Learned estimates of DFT results for known or invented materials (not simulated directly)

Within ML-r2SCAN+rVV10, the tetragonal GaAl4As5(101) surface (I-4) is found to have a specific surface energy of 1.1 J m⁻².
Within ML-r2SCAN+rVV10, a RuO2 (100)/tetragonal PbTiO3 (100) stack (remark: this method failed a lab check) is found to have a work of separation of 1.3 J m⁻².
Within ML-HSE06 + spin-orbit coupling, AlSb/InP on InP(001) (remark: this method failed a lab check) is found to have a barrier height for electrons going from AlSb to InP of -0.6 eV.
Within ML-r2SCAN+rVV10, La(111) on ReB2(11−20) (rhenium diboride structure) (remark: this method failed a lab check) is found to have a work of separation of 3.8 J m⁻².
NiAl (110)/α-MoB-structured MoB (112) was studied in ML-r2SCAN+rVV10 (remark: this method failed a lab check), where its work of separation equals 3.6 J m⁻².
Within ML-r2SCAN on a learned potential's paths, S migration by the vacancy mechanism in AlS (Fm-3m) (path: the easiest) is found to have a diffusion energy barrier of 1.4 eV.
Within an ML model of the study of a defect (r2SCAN, against HSE06's band edges), a Cl dopant on an O site (Cl_O) in triclinic Ba2Sr2Nb2O9 (P1) (remark: further charges may be stable) is found to have a mid-gap defect formation energy in the most favourable chemical-potential limit of 0.8 eV.
Within ML-r²SCAN, a film of VIr3 on CdS (0001) is found to have an energy per unit interface area of 1.4 J m⁻².
Within ML-r²SCAN, orthorhombic PbCu3InS4 (Ama2) (remark: without LO-TO splitting) is found to have a top zone-centre optical mode of 336 cm-1.
Within ML-r²SCAN, amorphous P56Zr30Al14 (remark: a learned potential made the glass; the modulus is about 15% above a fully relaxed glass's) is found to have an E-modulus of 111 GPa.
monoclinic Zr6As2S (C2/m) was studied in ML-r²SCAN, where its estimated band gap equals 0.0 eV.
Within ML-r2SCAN+rVV10, monoclinic C16H14Br2OS2 (C2) is found to have an effective hole mass of 8 m_e.
Within ML-r²SCAN, monoclinic CsAlTeS (Cc) (temperature: 300) is found to have a mean κ_lat at 300 K with no phonon–isotope scattering (r2SCAN phonon BTE) of 0.7 W m⁻¹ K⁻¹.
trigonal ZnIrAsO6 (P-31c) was studied in ML-r²SCAN, where its estimated band gap equals 0.0 eV.
Within ML-r²SCAN, rhombohedral Na3TlF6 (R-3) is found to have an effective hole mass of 16 m_e.
ScIrS3 (P21/m) was studied in ML-r2SCAN and r2SCAN+rVV10, where its low-frequency dielectric constant equals 16.
Within ML-r²SCAN, an amorphous SiO2/HfO2 gate stack with 75% Al–25% Pr oxide dipole layer (remark: a learned potential made the glass; this method failed a lab check; the HfO2 is largely crystalline) is found to have a V_t shift of -0.14 V.
Within ML-G0W0 with spin-orbit coupling, rhombohedral Cs2SnIBr3 (R3m) is found to have an estimated band gap of 2.2 eV.
Within ML-r²SCAN, the (10-10) surface of MgB4N4 (P-3m1) is found to have a specific surface energy of 2.0 J m⁻².
Within ML-HSE06, Ag3AsPbO5 (R3c) is found to have an ε_∞ of 4.6.
Within an ML model of the study of a defect (r2SCAN, against HSE06's band edges), a B dopant on an O site (B_O) in tetragonal BaTiO3 (P4mm) (remark: further charges may be stable) is found to have a mid-gap defect formation energy in the most favourable chemical-potential limit of 0.7 eV.
Within ML-HSE06 + spin-orbit coupling, In0.6875Al0.3125As/In0.9375Al0.0625As on InP(001) (remark: this method failed a lab check) is found to have a barrier height for electrons going from In0.6875Al0.3125As to In0.9375Al0.0625As of -0.4 eV.
Within ML-r²SCAN, a film of CaSi on CdZnTe2 (001) is found to have an energy per unit interface area of -0.9 J m⁻².
Within ML-r2SCAN+rVV10, tetragonal ZnGa2SnAs4 (I-4) (temperature: 300) is found to have a mean κ_lat at 300 K with no phonon–isotope scattering (r2SCAN phonon BTE) of 22 W m⁻¹ K⁻¹.
Zn3HgTi4O12 (P42mc) was studied in ML-r2SCANh, where its ε_∞ equals 5.5.
Within ML-r2SCAN with hybrid band edges, an InAs channel with an a-Ac0.7Ca0.3O1.35 dielectric (remark: a learned potential made the glass; this method failed a lab check) is found to have an electron injection barrier of 2.9 eV.
amorphous Si28Te37Se35 was studied in ML-r2SCAN+rVV10 (remark: a learned potential made the glass), where its material density equals 4.0 g cm⁻³.
A Br dopant on an O site (Br_O) in rhombohedral GaAl7O12 (R-3) (in the growth that favours it most) was studied in ML-r2SCAN with HSE06 band edges (remark: further charges may be stable), where its defect formation energy at mid-gap equals 4.8 eV.
amorphous 61.5TiO2-18.3Nb2O5-16.6SiO2-3.6HfO2 (mol%) was studied in ML-r2SCAN+rVV10 (remark: a learned potential made the glass), where its material density equals 4.0 g cm⁻³.
Within ML-r2SCAN+rVV10, orthorhombic Li2Bi(HF2)S2 (C2221) is found to have an incompressibility of 42 GPa.
tetragonal AlAsSe4 (P4/nbm) was studied in ML-r2SCAN+rVV10, where its m_e* equals 0.5 m_e.
monoclinic Cu2ZnSnTe2S2 (C2) was studied in ML-r2SCAN+rVV10 (remark: without LO-TO splitting), where its top zone-centre optical mode equals 303 cm-1.